Estimates for ideal, clean interfaces

rhombohedral AgScO$_2$(01$\bar{1}$2) covered by tetragonal Nb$_5$Se$_4$(110) was studied in ML-estimated r2SCAN+rVV10 (remark: this method failed a lab check: work of separation), where its work of separation equals 0.78 J/m².
Within ML-estimated r2SCAN+rVV10, P63/mmc Ru(10-11) on Fm-3m GeTe(111) (remark: this method failed a lab check: work of separation) is found to have a work of separation of 2.78 J/m².
Within ML-estimated r2SCAN+rVV10, cubic Mg$_2$Sn(110) covered by orthorhombic SrN$_6$(011) is found to have a work of separation of 0.58 J/m².
the TiB(210) (FeB type)/Os(0001) interface was studied in ML-estimated r2SCAN+rVV10 (remark: this method has passed no lab check, and failed one on pairs that react), where its work of separation equals 5.82 J/m².
Within ML-estimated r2SCAN+rVV10, R-3c Zr3O(10-11) on I4/mmm Pt2Si(112) is found to have a work of separation of 3.89 J/m².
tetragonal BaNb$_4$O$_6$(001) covered by tetragonal TiAl(101) was studied in ML-estimated r2SCAN+rVV10, where its work of separation equals 1.9 J/m².
orthorhombic CoGe$_2$(201) covered by orthorhombic Ru$_2$Si(001) was studied in ML-estimated r2SCAN+rVV10, where its work of separation equals 3.36 J/m².
rhombohedral Ba$_3$V$_2$O$_8$(0001) covered by hexagonal RhTe(10$\bar{1}$0) was studied in ML-estimated r2SCAN+rVV10 (remark: this method failed a lab check: work of separation), where its work of separation equals 0.29 J/m².